Task: estimate the ML-r²SCAN with HSE06 band edges result for a V₃Pd contact on 4H-SiC(0001) (remark: this method failed a lab check).
Answer: Schottky barrier Φ_n 0.97 eV